{"compound": "NaTa6Ga3Cu5", "space_group": "Cmcm, No. 63", "method": "ML-r²SCAN", "permittivity at 633 nm (ε1)": 1.2}
{"compound": "Ta4Fe2Te9Se3", "space_group": "P-3, No. 147", "method": "ML-r²SCAN", "permittivity at 633 nm (ε1)": 7.3}
{"compound": "Ti2Pt9Cu", "space_group": "P4/mmm, No. 123", "method": "ML-r²SCAN", "permittivity at 633 nm (ε1)": 3.0}
{"compound": "Sc5SiSe5", "space_group": "C2/m, No. 12", "method": "ML-r2SCAN+rVV10", "permittivity at 633 nm (ε1)": 8.3}
{"compound": "Ta6Ti2Zn4Ag3Pd", "space_group": "Amm2, No. 38", "method": "ML-r²SCAN", "permittivity at 633 nm (ε1)": -4.0}
{"compound": "V4C", "space_group": "R-3m, No. 166", "method": "ML-r²SCAN", "permittivity at 633 nm (ε1)": 3.3}
{"compound": "KAg3Cd2", "space_group": "Cmcm", "method": "ML-r²SCAN", "permittivity at 633 nm (ε1)": -14.1}
{"compound": "La4Te2S", "space_group": "R-3m, No. 166", "method": "ML-r2SCAN+rVV10", "permittivity at 633 nm (ε1)": -1.9}
{"compound": "Ti2CdC", "space_group": "Cmcm", "method": "ML-r²SCAN", "permittivity at 633 nm (ε1)": 2.7}
{"compound": "SrCa4La", "space_group": "P4/mmm, No. 123", "method": "ML-r²SCAN", "permittivity at 633 nm (ε1)": -8.9}
{"compound": "RhPtSiSn", "space_group": "I-4m2, No. 119", "method": "ML-r²SCAN", "permittivity at 633 nm (ε1)": 6.5}
{"compound": "Sc2Co5AlSi2", "space_group": "P4/mbm, No. 127", "method": "ML-r²SCAN", "permittivity at 633 nm (ε1)": 5.4}
{"compound": "Sr6Ca3Al14Ga7Ag4Au8", "space_group": "C2/m, No. 12", "method": "ML-r²SCAN", "permittivity at 633 nm (ε1)": -3.6}
{"compound": "LiSmSb2", "space_group": "Cmcm", "method": "ML-r²SCAN", "permittivity at 633 nm (ε1)": 4.9}
{"compound": "Er3Rh2Ag4", "space_group": "C2/m, No. 12", "method": "ML-r²SCAN", "permittivity at 633 nm (ε1)": -1.4}
{"compound": "BaMn2Cu11Ag2", "space_group": "F-43m, No. 216", "method": "ML-r²SCAN", "permittivity at 633 nm (ε1)": -7.5}